Estimates, from a fitted model

Columns: ML-estimated formation enthalpy [eV/atom]; ML-estimated melting point [kelvins]; ML-estimated characteristic Debye temperature [K]; ML-estimated heat conductivity [W m⁻¹ K⁻¹]
Tl0.92Pt0.0207Co2.0493S4 = -0.47, 1199, 281, 2.81
LaN2 = -1.05, 1699, 391, 10.1
Ta6C = -0.24, 2595, 284, 16.2
CdSnF4 = -2.34, 749, 231, 0.99
Gd0.98Eu0.02OCl = -3.44, 1887, 316, 2.58
CaCe2 = -0.04, 923, 152, 11.6
PrSnRh2 = -0.82, 1730, 255, 18.7
NdYO3 = -3.84, 2451, 445, 2.53